A fitted model's guesses for materials that may not exist

We ran ML-r2SCAN meta-GGA on hexagonal Ca<sub>4</sub>YTa<sub>3</sub>SnN<sub>7</sub> (P-62m) and found that its CIELAB lightness L* is 66.4.